Surrogate-model predictions

estimated r2SCAN+rVV10 predicts that Pm-3m SmRh(110) on R-3m KDyS2(10-14) (remark: this method failed a lab check: work of separation) has an interface separation energy of 1.22 J/m².

estimated r2SCAN+rVV10 predicts that Ti(0001) on Al2O3(01−12) (corundum structure) (remark: this method failed a lab check: a work of adhesion's change between two substrates) has a work of interfacial separation per unit area of 2.55 J/m².

estimated r2SCAN+rVV10 predicts that Fm-3m AgCl(100) on I-42d MgGeP2(001) has an interface separation energy of 0.97 J/m².

estimated r2SCAN+rVV10 predicts that MgBe₂N₂(101̄1) on a CaWO₄(001) substrate has an interface separation energy of 0.62 J/m².